ML-r2SCAN gives the (30-31) surface of Ca2TeS in P63/mmc (from the bulk band edges) an E_vac − E_CBM of 2.6 eV. ML-HSE06 gives the (001) Ag2Al2OS3 surface in No. 5 (from the bulk band edges) an E_vac − E_CBM of 3.7 eV. ML-HSE06 predicts that the (111) Ca2GaS4 surface in No. 2 (from the bulk band edges) has an E_vac − E_CBM of 2.7 eV. ML-r2SCAN gives the (010) SiNb2O7 surface in No. 8 (from the bulk band edges) an E_vac − E_CBM of 5.1 eV. ML-HSE06 predicts that the (110) CaGa2O4 surface in No. 33 (from the bulk band edges) has an E_vac − E_CBM of 3.0 eV. ML-HSE06 gives the (0001) DyCo(SN)6 surface in No. 194 (from the bulk band edges) (remark: 4f levels left out) an E_vac − E_CBM of 4.4 eV. ML-r2SCAN predicts that the (001) ordered Zn0.8Cd0.2S surface in No. 119 (from the bulk band edges) has an E_vac − E_CBM of 3.5 eV. ML-r2SCAN+U gives the (11-20) RhV2MoO6 surface in No. 146 (from the bulk band edges) an E_vac − E_CBM of 4.2 eV.